Estimated by a model fitted to DFT

film of cubic CsPbF3(100) on cubic BAs(100) by ML-estimated r2SCAN+rVV10 → work of separation per unit area 0.49 J m-2
film of CsCl-type NdCd(110) on monoclinic MgGeO3(110) by ML-estimated r2SCAN+rVV10 (remark: this method failed a lab check: work of separation) → work of separation per unit area 1.45 J m-2
film of hexagonal Y5Ge3(10-10) on orthorhombic IrSi(101) by ML-estimated r2SCAN+rVV10 → work of separation per unit area 3.43 J m-2
film of cubic ZrN(100) on tetragonal Na2HgO2(001) by ML-estimated r2SCAN+rVV10 (remark: this method failed a lab check: work of separation) → work of separation per unit area 2.89 J m-2
film of Pu2C3-type Y2C3(100) on cubic BaNbO3(100) by ML-estimated r2SCAN+rVV10 → work of separation per unit area 2.09 J m-2
P63/mmc Mg(10-11) on C2/c Ta2O5(100) by ML-estimated r2SCAN+rVV10 (remark: this method failed a lab check: work of separation) → work of separation per unit area 0.87 J m-2
film of cubic Nb3Pt(110) on hexagonal Ti(10-10) by ML-estimated r2SCAN+rVV10 → work of separation per unit area 4.85 J m-2
film of body-centered tetragonal In(001) on chalcopyrite AgGaTe2(101) by ML-estimated r2SCAN+rVV10 (remark: this method failed a lab check: work of separation) → work of separation per unit area 0.72 J m-2
Sr-terminated SrSnO3(010) (orthorhombic perovskite type)/La(001) interface by ML-estimated r2SCAN+rVV10 (remark: this method failed a lab check: a work of adhesion's change between two substrates) → interface separation energy 1.27 J m-2
P4/mbm Ta3B2(111) on Pm-3m HoTl(111) by ML-estimated r2SCAN+rVV10 → work of separation per unit area 3.28 J m-2
film of rhombohedral Sb(0001) on cubic AgCl(110) by ML-estimated r2SCAN+rVV10 (remark: this method failed a lab check: work of separation) → work of separation per unit area 0.58 J m-2
film of orthorhombic Pd7Se4(010) on trigonal SiO2(10-10) by ML-estimated r2SCAN+rVV10 (remark: this method failed a lab check: work of separation) → work of separation per unit area 1.61 J m-2
Fm-3m AcH2(110) on R-3c GaF3(10-14) by ML-estimated r2SCAN+rVV10 (remark: this method failed a lab check: work of separation) → work of separation per unit area 1.86 J m-2
film of orthorhombic Ir2Si(001) on rhombohedral InSe(0001) by ML-estimated r2SCAN+rVV10 (remark: this method failed a lab check: work of separation) → work of separation per unit area 0.71 J m-2
film of trigonal La2O3(01-11) on monoclinic PbTi3O7(101) by ML-estimated r2SCAN+rVV10 → work of separation per unit area 1.18 J m-2
film of hexagonal Cd(0001) on cubic SrS(100) by ML-estimated r2SCAN+rVV10 (remark: this method failed a lab check: work of separation) → work of separation per unit area 0.54 J m-2
Ta2B(101) (CuAl2 type)/La(111) interface by ML-estimated r2SCAN+rVV10 (remark: this method has passed no lab check, and failed one on pairs that react) → interface separation energy 3.1 J m-2
film of half-Heusler DyNiSb(100) on rock-salt NaI(110) by ML-estimated r2SCAN+rVV10 → work of separation per unit area 0.67 J m-2
film of hexagonal TaSi2(0001) on tetragonal Cu2ZnGeSe4(001) by ML-estimated r2SCAN+rVV10 (remark: this method failed a lab check: work of separation) → work of separation per unit area 1.67 J m-2
LiF(001) (rock salt type)/Sc(0001) interface by ML-estimated r2SCAN+rVV10 (remark: this method failed a lab check: a work of adhesion's change between two substrates) → interface separation energy 0.59 J m-2
LaInO3(001) (orthorhombic perovskite type)/Rh(111) interface by ML-estimated r2SCAN+rVV10 (remark: this method failed a lab check: a work of adhesion's change between two substrates) → interface separation energy 1.94 J m-2
Fm-3m K2S(111) on Cmcm TlI(111) by ML-estimated r2SCAN+rVV10 → work of separation per unit area 0.34 J m-2
film of tetragonal W5Si3(100) on α-Pt2Si(101) by ML-estimated r2SCAN+rVV10 → work of separation per unit area 3.02 J m-2
film of orthorhombic Cu2SnTe3(101) on rhombohedral Sb(0001) by ML-estimated r2SCAN+rVV10 → work of separation per unit area 0.51 J m-2
film of hexagonal PbI2(0001) on tetragonal AlInAs2(100) [zincblende (110)] by ML-estimated r2SCAN+rVV10 → work of separation per unit area 0.2 J m-2
film of hexagonal Ta4AlC3(0001) on tetragonal Co2B(110) by ML-estimated r2SCAN+rVV10 → work of separation per unit area 5.27 J m-2
LaB6(111) (calcium hexaboride type)/Re(0001) interface by ML-estimated r2SCAN+rVV10 (remark: this method has passed no lab check, and failed one on pairs that react) → interface separation energy 3.1 J m-2
film of cubic CoAl(110) on orthorhombic CaB2O4(001) by ML-estimated r2SCAN+rVV10 (remark: this method failed a lab check: work of separation) → work of separation per unit area 0.56 J m-2
MoB2(10−14) (rhombohedral MoB2 type)/Ag(111) interface by ML-estimated r2SCAN+rVV10 (remark: this method has passed no lab check, and failed one on pairs that react) → interface separation energy 2.29 J m-2
film of fcc Au(100) on cubic RbCaF3(110) by ML-estimated r2SCAN+rVV10 (remark: this method failed a lab check: work of separation) → work of separation per unit area 0.54 J m-2
film of orthorhombic BiTi8O7(010) on cubic TaN(100) by ML-estimated r2SCAN+rVV10 → work of separation per unit area 2.17 J m-2
film of tetragonal Zr2Ni(211) on cubic YbHg(110) by ML-estimated r2SCAN+rVV10 → work of separation per unit area 2.39 J m-2